{"formula": "R32 Ga7Te10(01-12)/I-42d CuInSe2(110)", "xc": "ML-r²SCAN+rVV10 with HSE06 band edges", "valence band offset (film relative to the substrate) [eV]": 0.03}
{"formula": "Pnma GdAlO3(100)/F-43m AlAs(110)", "xc": "ML-r²SCAN+rVV10 with HSE06 band edges", "remark": "4f levels left out", "valence band offset (film relative to the substrate) [eV]": -3.50}
{"formula": "TiAl(101)/B-terminated aluminium diboride-structured MgB2(0001) interface", "xc": "ML-r²SCAN+rVV10", "remark": "this method failed a lab check", "ideal work of separation [J/m^2]": 5.57}
{"formula": "Pm-3m Ni3Si(100) on a R-3m Bi2Te3(0001) substrate", "xc": "ML-r²SCAN+rVV10 with HSE06 band edges", "remark": "this method failed a lab check", "electron Schottky barrier [eV]": -0.63}